Predictions of a model fitted to DFT for real and hypothetical materials (not first-principles results).

Crystal  Space group  Case  Theory  Remark  Result
TiN(100)/CaSc₂O₄(001) junction, coincidence cell 2  -  -  ML-r2SCAN+rVV10  this method failed a lab check  work of separation 1.32 J/m2
InAlAs2  I-42d  Fe on In's site  ML-r2SCAN+rVV10 with HSE06 band edges  further charges may be stable  E(-/0) - E_VBM 0.87 eV
Ca₂Mg₂P₃(010) surface  C2/m  from the bulk band edges  ML-HSE06  -  IP 4.09 eV
amorphous Ge64Sr36 oxynitride with 32% N  -  -  ML-r2SCAN  a learned potential made the glass  static dielectric constant 11.5
Sc₆Al₄Fe₂C₆O₂₉  C2  -  ML-HSE06  -  predicted E_gap 3.74 eV
amorphous Zr52Al20Mg14Hf14 oxide  -  -  ML-r2SCAN  a learned potential made the glass  static dielectric constant 18.8
Mn2CuZn6  C2/m  -  ML-r2SCAN  -  modulus of rigidity (G) 43.1 GPa
SrNb₈O₂₁(100) surface  P2/c  -  ML-r2SCAN  -  IP 7.07 eV